Output of a DFT surrogate for materials that may not exist (not first-principles results).

With ML-r2SCAN+rVV10, we obtain for the W5Si3 (101)/Pd (111) interface (remark: this method failed a lab check) a work of interfacial separation per unit area of 4.5 J m-2.
Calculations on a TaNi2Ga/SiGe (100) stack with ML-r2SCAN with HSE06 band edges (remark: this method failed a lab check) yield an n-type SBH of 0.6 eV.